Estimated by a model fitted to DFT

Calculations on diffusion of O-site F via O vacancies in tetragonal titania (I41/amd, No. 141) (anatase, triply positive) with ML-estimated DFT-HSE06 yield a migration barrier of 1.28 eV.
With surrogate DFT-r2SCAN, we obtain for interstitial Br diffusion in tetragonal stannic oxide (P42/mnm, No. 136) (rutile, triply positive) a migration barrier of 1.14 eV.
Calculations on S migration by the interstitial mechanism in HfO2 (P21/c) (monoclinic, charge 0) with estimated DFT-r2SCAN yield a migration barrier of 1.74 eV.
Calculations on interstitial Co diffusion in tetragonal zirconium dioxide (P42/nmc, No. 137) (tetragonal, doubly positive) with ML-estimated DFT-r2SCAN yield a migration barrier of 2.26 eV.
With ML-DFT-HSE06, we obtain for interstitial P diffusion in rhombohedral aluminum oxide (R-3c, No. 167) (corundum, singly positive) a migration barrier of 1.88 eV.
With ML-estimated DFT-HSE06, we obtain for interstitial Zr diffusion in cubic cadmium telluride (F-43m, No. 216) (zinc-blende, net charge +4) a migration barrier of 1.6 eV.
With ML-estimated DFT-r2SCAN, we obtain for interstitial Mo diffusion in hexagonal gallium(III) nitride (P63mc, No. 186) (wurtzite, net charge 0) a migration barrier of 1.95 eV.
Calculations on interstitial S diffusion in rhombohedral yttrium oxyfluoride (R-3m, No. 166) (rhombohedral, net charge 0) with ML-predicted DFT-r2SCAN yield a migration barrier of 1.06 eV.